{"formula": "TaC(100)/monolayer PdSe2 junction", "xc": "ML-r²SCAN+rVV10", "work per unit area to rigidly separate the interface [J m⁻²]": 1.49}
{"formula": "Cu(100)/monolayer GeS junction", "xc": "ML-r²SCAN+rVV10", "work per unit area to rigidly separate the interface [J m⁻²]": 1.27}
{"formula": "Ca2N/monolayer PbI2 junction", "xc": "ML-r²SCAN+rVV10", "work per unit area to rigidly separate the interface [J m⁻²]": 2.64}
{"formula": "TaC(100)/monolayer Bi2Se3 junction", "xc": "ML-r²SCAN+rVV10", "work per unit area to rigidly separate the interface [J m⁻²]": 0.73}
{"formula": "Td-MoTe2/monolayer PtSe2 junction", "xc": "ML-r²SCAN+rVV10", "work per unit area to rigidly separate the interface [J m⁻²]": 0.28}
{"formula": "monolayer PtSe2 on NiSi2(111)", "xc": "ML-r²SCAN+rVV10", "work per unit area to rigidly separate the interface [J m⁻²]": 0.72}
{"formula": "monolayer SnS on Pd(111)", "xc": "ML-r²SCAN+rVV10", "work per unit area to rigidly separate the interface [J m⁻²]": 2.01}
{"formula": "Ta(110)/monolayer BiOCl junction", "xc": "ML-r²SCAN+rVV10", "work per unit area to rigidly separate the interface [J m⁻²]": 0.82}
{"formula": "Ag(100)/monolayer MoTe2 junction", "xc": "ML-r²SCAN+rVV10", "work per unit area to rigidly separate the interface [J m⁻²]": 0.79}
{"formula": "V(110)/monolayer MoSe2 junction", "xc": "ML-r²SCAN+rVV10", "work per unit area to rigidly separate the interface [J m⁻²]": 1.80}
{"formula": "ZrTe2/monolayer PtS2 junction", "xc": "ML-r²SCAN+rVV10", "work per unit area to rigidly separate the interface [J m⁻²]": 0.25}
{"formula": "Ir(111)/monolayer α-In2Se3 (tetrahedral In down) junction", "xc": "ML-r²SCAN+rVV10", "work per unit area to rigidly separate the interface [J m⁻²]": 0.91}